Surrogate-model predictions

* α-Pt2Si(112) on cubic Li2Te(111): ML-estimated r2SCAN+rVV10 (remark: this method failed a lab check: work of separation) interface separation energy 0.96 J/m^2
* C2/m CoGe(001) on R-3m PdCoO2(0001): ML-estimated r2SCAN+rVV10 interface separation energy 4.27 J/m^2